1. Au(111)/Al-terminated 211 MAX-type Nb2AlC(0001) stack: ML-r2SCAN+rVV10 interfacial separation 2.1 Å
2. Ce(001) on ZnWO4(010) (wolframite structure): ML-r2SCAN+rVV10 interfacial separation 1.6 Å
3. Os(0001) on Mo2N(001) (anti-anatase structure): ML-r2SCAN+rVV10 interfacial separation 2.3 Å
4. Al(001)/bixbyite-type Y2O3(110) stack: ML-r2SCAN+rVV10 interfacial separation 2.2 Å
5. Ti(0001)/rock salt-type NbC(110) stack: ML-r2SCAN+rVV10 interfacial separation 1.7 Å
6. Rh(001)/tugarinovite-type MoO2(−101) stack: ML-r2SCAN+rVV10 interfacial separation 1.4 Å
7. Ir(001) on PbWO4(001) (scheelite structure): ML-r2SCAN+rVV10 interfacial separation 1.8 Å
8. CoAl(110) on BaO-ended BaZrO3(001) (cubic perovskite structure): ML-r2SCAN+rVV10 interfacial separation 2.6 Å
9. Sc(0001)/rock salt-type NbC(001) stack: ML-r2SCAN+rVV10 interfacial separation 1.8 Å
10. NiAl(110)/orthorhombic perovskite-type LaGaO3(100) stack: ML-r2SCAN+rVV10 interfacial separation 1.7 Å
11. Ga(010)/Si-terminated FeSi-type CoSi(111) stack: ML-r2SCAN+rVV10 interfacial separation 1.2 Å
12. Pb(111)/rock salt-type KCl(110) stack: ML-r2SCAN+rVV10 interfacial separation 3.4 Å
13. Co(0001)/rock salt-type TaC(110) stack: ML-r2SCAN+rVV10 interfacial separation 1.9 Å
14. Pt(111)/bismite-type Bi2O3(−101) stack: ML-r2SCAN+rVV10 interfacial separation 2.1 Å
15. Sb(0001)/Ti-terminated orthorhombic perovskite-type CaTiO3(010) stack: ML-r2SCAN+rVV10 interfacial separation 2.7 Å
16. W(110)/A-type sesquioxide-type La2O3(0001) stack: ML-r2SCAN+rVV10 interfacial separation 1.6 Å
17. Tl(0001) on Mo5Si3(101) (W5Si3 structure): ML-r2SCAN+rVV10 interfacial separation 2.1 Å
18. Mg(0001)/rock salt-type VN(001) stack: ML-r2SCAN+rVV10 interfacial separation 2.2 Å
19. Pt(001)/orthorhombic perovskite-type YAlO3(010) stack: ML-r2SCAN+rVV10 interfacial separation 1.8 Å
20. Cu(111) on V2O5(001) (shcherbinaite structure): ML-r2SCAN+rVV10 interfacial separation 1.4 Å
21. Cu(111)/wolframite-type InTaO4(010) stack: ML-r2SCAN+rVV10 interfacial separation 1.9 Å
22. TiAl(101)/ζ-Fe2N-type W2C(101) stack: ML-r2SCAN+rVV10 interfacial separation 1.6 Å
23. Ir(111)/CrB-type VB(111) stack: ML-r2SCAN+rVV10 interfacial separation 1.7 Å
24. Tl(0001)/Co-terminated FeSi-type CoSi(111) stack: ML-r2SCAN+rVV10 interfacial separation 1.8 Å